According to ML-r2SCAN, Pd$_{7}$Ge$_{2}$Sn (I4/mmm, no. 139) has an estimated fundamental gap including spin–orbit effects of 0.0 eV.
At the ML-r²SCAN+rVV10 level, Ba$_{2}$Y$_{2}$Ag$_{2}$GeSe$_{9}$ (P-1, no. 2) (absolute temperature 300 K) shows a heat capacity at constant volume (C$_{v}$) of 1.5 MJ/(m³ K).